Neural-network predictions for materials that may not exist (not simulated directly):

Na2Cr2SO3 [#141]; ML-r2SCAN+U (remark: without LO-TO splitting); highest optical phonon frequency at Γ: 656 cm^-1
MnInCl3 [#62]; ML-r2SCAN+U+rVV10 (remark: without LO-TO splitting); highest optical phonon frequency at Γ: 262 cm^-1
K2NaAlP2 [#72]; ML-r2SCAN+rVV10 (remark: without LO-TO splitting); highest optical phonon frequency at Γ: 379 cm^-1
Ca3MgTe4 [#123]; ML-r2SCAN+rVV10 (remark: without LO-TO splitting); highest optical phonon frequency at Γ: 217 cm^-1